These calculated values have been blurred a little, so none is exact

silicon, phosphorus on the silicon site paired with phosphorus replacing a silicon atom by approximate HSE06 -> equilibrium binding energy at the valence band's top -1.14 eV
alpha-Al2O3, carbon atom occupying an aluminum site paired with a Ca_Al substitution by approximate HSE06 -> binding energy (positive if they attract) (C_Al(+2) + Ca_Al(+1) → C_Al–Ca_Al(+3)) 1.28 eV
monoclinic HfO2 (P21/c), Si on Hf's site next to Ti on Hf's site by approximate HSE06 -> reaction energy gain for Si_Hf(+1) + Ti_Hf(0) → Si_Hf–Ti_Hf(+1) 0.23 eV
HfZrO4 (Pc), O monovacancy as a nearest neighbour of La at a site normally held by Hf, an ordered alloy by approximate HSE06 -> binding energy of the +1 complex 1.05 eV
monoclinic ZrO2, one Ge atom in place of a host Zr atom as a nearest neighbour of La on the Zr sublattice by approximate HSE06 -> association energy for Ge_Zr(0) + La_Zr(0) → Ge_Zr–La_Zr(0) 0.58 eV
α-quartz SiO2, Ge on Si's site next to interstitial O by approximate HSE06 -> charge-neutral pair binding energy 0.09 eV
4H-SiC, Ge atom occupying a Si site next to substitutional O on the C sublattice by approximate HSE06 -> reaction energy gain for Ge_Si(0) + O_C(0) → Ge_Si–O_C(0) 0.81 eV
wurtzite GaN, In on Ga's site next to Mg on Ga's site by approximate HSE06 -> binding energy (positive if they attract) (In_Ga(0) + Mg_Ga(-1) → In_Ga–Mg_Ga(-1)) 0.15 eV